crystal & symmetry & theory & result \\
\hline
monoclinic RhGeAs & P2$_1$/c & ML-r2SCAN meta-GGA & Drude plasma frequency calculated with r2SCAN 2.9 eV \\
rhombohedral Hf$_3$Y$_4$TaN$_8$ & R$\bar{3}$m & ML-r2SCAN meta-GGA & modulus of rigidity (G) 163 GPa \\